Task: estimate the ML-r2SCAN+rVV10 result for Li6RbS5Y in Pnma (temperature: 300 K).
Answer: lattice thermal conductivity in 100 nm grains 1.5 W/(m K)

Q: What does ML-r2SCAN give for Ba2Ga2Ge3 in C2/m?
A: The density is 5.5 g/cm³.

Task: estimate the ML-r2SCAN result for Pt5Si2Th in Immm.
Answer: longitudinal sound speed 4.2 km/s

Q: What does ML-r2SCAN+rVV10 and r2SCAN give for Ge8SSeTe6 in C222_1?
A: The largest longitudinal d is 17 pC/N.